Surrogate-model predictions

Formula; Method; Remark; Work of separation [J/m²]
I41md NbAs(001) on P4/mbm Mo3B2(100); ML-r²SCAN+rVV10; -; 4.69
P-3m1 Sb2Te(0001) on Pm-3m AuZn(110); ML-r²SCAN+rVV10; -; 0.81
P-62m tantalum nitride (10-11) on R-3c sodium nitrate (10-11); ML-r²SCAN+rVV10; this method failed a lab check: work of separation; 1.09
P42/mnm ruthenium dioxide (110) on F-43m cadmium selenide (100); ML-r²SCAN+rVV10; this method failed a lab check: work of separation; 1.23